Estimated by a model fitted to DFT

crystal & symmetry & system & theory & binding energy (positive if they attract) (Fermi level at the valence band's top) [eV] \\
\hline
4H-SiC & P63mc & Ni_i defect with Ge on the Si sublattice as its nearest neighbour & ML-HSE06 & -0.03 \\